Estimates for ideal, clean interfaces

crystal; method; remark; work of separation [J/m²]
Pm3̄m NiAl (110) covered by Pm3̄m ErMg (100); estimated r²SCAN+rVV10; -; 2.79
I4/mcm AgAuF₄ (100) covered by P4/nmm PaAs₂ (001); estimated r²SCAN+rVV10; this method failed a lab check: work of separation; 2.88
P6₃/mmc Sr (0001) covered by I4̄2m V₃S (110); estimated r²SCAN+rVV10; -; 1.64
P6/mmm NbAu₂ (101̄0) covered by P2₁/m TaSe₃ (001); estimated r²SCAN+rVV10; -; 2.34
P4/nmm WO₃ (001) covered by Ibam Na₃AgO₂ (001); estimated r²SCAN+rVV10; -; 0.69
P6₄22 TaSi₂ (0001) covered by P4/nmm ZrSiS (001); estimated r²SCAN+rVV10; -; 1.16
F4̄3m LiZnP (110) covered by P4₃2₁2 Cu₂S (100); estimated r²SCAN+rVV10; -; 0.83
Pm-3m YbHg(110) on I4/mcm Co2B(110); estimated r²SCAN+rVV10; -; 3.19
Fm3̄m SrO (100) covered by Fd3̄m MgSc₂S₄ (100); estimated r²SCAN+rVV10; -; 0.8
F4̄3m TmNiSb (100) covered by Pm3̄m MgPd (100); estimated r²SCAN+rVV10; this method failed a lab check: work of separation; 2.62
I4₁/amd YSi₂ (001) covered by Im3̄m V (100); estimated r²SCAN+rVV10; -; 3.97
I4̄3d Y₂C₃ (110) covered by Fm3̄m Ir (110); estimated r²SCAN+rVV10; -; 4.22
P4/mbm RbAlF₄ (001) covered by Fd3̄m Y₂Ti₂O₇ (100); estimated r²SCAN+rVV10; -; 0.34
Fm3̄m RbCl (110) covered by Pnma Ca₃AsN (100); estimated r²SCAN+rVV10; -; 0.57
R3̄ MgPSe₃ (0001) covered by Fm3̄m Li₂O (111); estimated r²SCAN+rVV10; -; 0.33
Tl (0001)/SrMoO₄ (001) (scheelite type); estimated r²SCAN+rVV10; this method failed a lab check: a work of adhesion's change between two substrates; 0.41